* Sm0.9Sc0.1O1.5/GaN: ML-r2SCAN with hybrid band edges (remark: a learned potential made the glass; this method failed a lab check; 4f levels left out) conduction band discontinuity (Sm0.9Sc0.1O1.5 relative to GaN) 1.25 eV
* amorphous Pr0.5Dy0.5O1.29N0.14 on 4H-SiC: ML-r2SCAN with hybrid band edges (remark: a learned potential made the glass; this method failed a lab check; 4f levels left out) conduction band discontinuity (Pr0.5Dy0.5O1.29N0.14 relative to 4H-SiC) -0.10 eV
* amorphous Y2O3 on GaAs: ML-r2SCAN with hybrid band edges, after melting in r2SCAN (remark: this method failed a lab check) conduction band discontinuity (Y2O3 relative to GaAs) 1.66 eV
* Sc0.6In0.4O1.5/Si: ML-r2SCAN with hybrid band edges (remark: a learned potential made the glass; this method failed a lab check) conduction band discontinuity (Sc0.6In0.4O1.5 relative to Si) 0.20 eV
* Zr0.5Sn0.5O1.71N0.19/GaN: ML-r2SCAN with hybrid band edges (remark: a learned potential made the glass; this method failed a lab check) conduction band discontinuity (Zr0.5Sn0.5O1.71N0.19 relative to GaN) -0.01 eV
* Sc2Ba2O5/GaN: ML-r2SCAN with hybrid band edges (remark: a learned potential made the glass; this method failed a lab check) conduction band discontinuity (Sc2Ba2O5 relative to GaN) 1.55 eV
* Ga0.6Al0.4O1.5/4H-SiC: ML-r2SCAN with hybrid band edges (remark: a learned potential made the glass; this method failed a lab check) conduction band discontinuity (Ga0.6Al0.4O1.5 relative to 4H-SiC) -0.46 eV
* Hf0.1Si0.9O2/3C-SiC: ML-r2SCAN with hybrid band edges (remark: a learned potential made the glass; this method failed a lab check) conduction band discontinuity (Si0.9Hf0.1O2 relative to 3C-SiC) 3.64 eV
* Ge0.6Al0.4S1.8/GaN: ML-r2SCAN with hybrid band edges (remark: a learned potential made the glass; this method failed a lab check) conduction band discontinuity (Ge0.6Al0.4S1.8 relative to GaN) 1.58 eV
* B0.6Hf0.4O1.7/4H-SiC: ML-r2SCAN with hybrid band edges (remark: a learned potential made the glass; this method failed a lab check) conduction band discontinuity (B0.6Hf0.4O1.7 relative to 4H-SiC) 1.82 eV
* amorphous La2O3 on InAlAs2: ML-r2SCAN with hybrid band edges (remark: a learned potential made the glass; this method failed a lab check) conduction band discontinuity (La2O3 relative to InAlAs2) 1.81 eV
* amorphous Si0.9Lu0.1O1.95 on 4H-SiC: ML-r2SCAN with hybrid band edges (remark: a learned potential made the glass; this method failed a lab check) conduction band discontinuity (Si0.9Lu0.1O1.95 relative to 4H-SiC) 2.64 eV
* amorphous Nd0.9In0.1O1.5 on InGaAs2: ML-r2SCAN with hybrid band edges (remark: a learned potential made the glass; this method failed a lab check; 4f levels left out) conduction band discontinuity (Nd0.9In0.1O1.5 relative to InGaAs2) 2.18 eV
* Si0.7P0.3O2.15/Ge7Sn: ML-r2SCAN with hybrid band edges (remark: a learned potential made the glass; this method failed a lab check) conduction band discontinuity (Si0.7P0.3O2.15 relative to Ge7Sn) 4.55 eV
* amorphous Ga0.8Mg0.2O1.02N0.25 on monolayer MoS2: ML-r2SCAN with hybrid band edges (remark: a learned potential made the glass; this method failed a lab check) conduction band discontinuity (Ga0.8Mg0.2O1.02N0.25 relative to MoS2) 0.77 eV
* Al0.5Hf0.5O0.39N0.91/single-layer WS2: ML-r2SCAN with hybrid band edges (remark: a learned potential made the glass; this method failed a lab check) conduction band discontinuity (Al0.5Hf0.5O0.39N0.91 relative to WS2) 1.16 eV
* Pr0.8Hf0.2O1.6/Si: ML-r2SCAN with hybrid band edges (remark: a learned potential made the glass; this method failed a lab check; 4f levels left out) conduction band discontinuity (Pr0.8Hf0.2O1.6 relative to Si) 1.74 eV
* amorphous Sb0.8Zr0.2O2.4 on Ge: ML-r2SCAN with hybrid band edges (remark: a learned potential made the glass; this method failed a lab check) conduction band discontinuity (Sb0.8Zr0.2O2.4 relative to Ge) 0.30 eV
* Hf0.9Zr0.1O1.71N0.19/GaN: ML-r2SCAN with hybrid band edges (remark: a learned potential made the glass; this method failed a lab check) conduction band discontinuity (Hf0.9Zr0.1O1.71N0.19 relative to GaN) 1.52 eV
* Al0.9Sc0.1O1.5/single-layer WS2: ML-r2SCAN with hybrid band edges (remark: a learned potential made the glass; this method failed a lab check) conduction band discontinuity (Al0.9Sc0.1O1.5 relative to WS2) 1.93 eV
* Ta0.9Nb0.1O1.6/GaN: ML-r2SCAN with hybrid band edges (remark: a learned potential made the glass; this method failed a lab check) conduction band discontinuity (Ta0.9Nb0.1O1.6 relative to GaN) 1.00 eV
* TaN0.45O1.82/SiGe3: ML-r2SCAN with hybrid band edges (remark: a learned potential made the glass; this method failed a lab check) conduction band discontinuity (Ta1O1.82N0.45 relative to SiGe3) 0.90 eV
* Zr0.7Al0.3O1.85/GaN: ML-r2SCAN with hybrid band edges (remark: a learned potential made the glass; this method failed a lab check) conduction band discontinuity (Zr0.7Al0.3O1.85 relative to GaN) 1.66 eV
* Al0.7Y0.3O1.5/4H-SiC: ML-r2SCAN with hybrid band edges (remark: a learned potential made the glass; this method failed a lab check) conduction band discontinuity (Al0.7Y0.3O1.5 relative to 4H-SiC) 0.84 eV
* B0.6Ta0.4O1.9/InAs: ML-r2SCAN with hybrid band edges (remark: a learned potential made the glass; this method failed a lab check) conduction band discontinuity (B0.6Ta0.4O1.9 relative to InAs) 3.07 eV
* Si0.8Hf0.2O1.71N0.19/GaN: ML-r2SCAN with hybrid band edges (remark: a learned potential made the glass; this method failed a lab check) conduction band discontinuity (Si0.8Hf0.2O1.71N0.19 relative to GaN) 3.43 eV
* Si0.9Zn0.1O1.9/AlGaAs2: ML-r2SCAN with hybrid band edges (remark: a learned potential made the glass; this method failed a lab check) conduction band discontinuity (Si0.9Zn0.1O1.9 relative to AlGaAs2) 2.29 eV
* Lu0.8Hf0.2O1.6/single-layer WSe2: ML-r2SCAN with hybrid band edges (remark: a learned potential made the glass; this method failed a lab check) conduction band discontinuity (Lu0.8Hf0.2O1.6 relative to WSe2) 2.34 eV
* P0.7Zr0.3O2.35/InAs: ML-r2SCAN with hybrid band edges (remark: a learned potential made the glass; this method failed a lab check) conduction band discontinuity (P0.7Zr0.3O2.35 relative to InAs) 4.60 eV
* Nb0.6Si0.4O2.3/InP: ML-r2SCAN with hybrid band edges (remark: a learned potential made the glass; this method failed a lab check) conduction band discontinuity (Nb0.6Si0.4O2.3 relative to InP) 1.60 eV
* Nb0.7Ti0.3O2.35/GaN: ML-r2SCAN with hybrid band edges (remark: a learned potential made the glass; this method failed a lab check) conduction band discontinuity (Nb0.7Ti0.3O2.35 relative to GaN) 0.75 eV
* amorphous Sm0.9Zr0.1O1.55 on GaN: ML-r2SCAN with hybrid band edges (remark: a learned potential made the glass; this method failed a lab check; 4f levels left out) conduction band discontinuity (Sm0.9Zr0.1O1.55 relative to GaN) 1.29 eV